According to ML-r2SCAN+rVV10 with HSE06 band edges, a fcc Au(100) contact to orthorhombic Zn2SnO4(101) [spinel (111)] (remark: this method failed a lab check) has a ΦBn of 0.9 eV.